cubic HfC (hafnium(IV) carbide) [Fm-3m], (100) slab by ML-r²SCAN -> adsorption energy of F by r2SCAN -0.81 eV
orthorhombic NiPtSi2(101) slab [Pmn21] by an ML model of the study of adsorption in HSE06+D4 (starting from r²SCAN's structures) -> adsorption energy of H by HSE06+D4 -0.87 eV
triclinic NaReO4 (sodium rhenate(VII)) [P-1], (121) slab by ML-RPBE -> adsorption energy of H by RPBE 0.73 eV
tetragonal AlNbO4 (aluminum orthoniobate) [P-421m], (110) slab by an ML model of the study of adsorption in HSE06 (starting from r²SCAN's structures) -> adsorption energy of OH by HSE06 1.53 eV
orthorhombic CdIn2Po3TeAs2(110) slab [Cmm2] by ML-RPBE -> adsorption energy of N by RPBE 1.77 eV
Ta5ZnAs3 [P63/mcm], (10-10) surface by ML-r²SCAN -> adsorption energy of N by r2SCAN -2.10 eV
orthorhombic Rb3BO3 (rubidium orthoborate) [Cmcm], (130) slab by an ML model of the study of adsorption in HSE06+D4 (starting from r²SCAN's structures) -> adsorption energy of F by HSE06+D4 -0.30 eV
Li5Tb2Er3Te10 [P3], (11-20) surface by an ML model of the study of adsorption in HSE06+D4 (starting from r²SCAN+rVV10's structures) -> adsorption energy of CO by HSE06+D4 -0.73 eV